Estimated by a model fitted to DFT

[ML-estimated DFT-HSE06] 4H-SiC (P63mc), Pd on C's site next to interstitial Mn: binding energy (positive if they attract) (Pd_C(-1) + Mn_i(+1) → Pd_C–Mn_i(0)) = 2.02 eV